Predictions of a model fitted to DFT for materials that may not exist (not simulated directly).

Within ML-DFT (r2SCAN), monoclinic Cu2GaGe6InSi6 (C2/m, #12) is found to have a plasma frequency along the direction where it is lowest of 1.22 eV. Within ML-DFT (r2SCAN), MoFe (R-3m) is found to have a ρλ along the worst axis of 17.0 ×10⁻¹⁶ Ω m².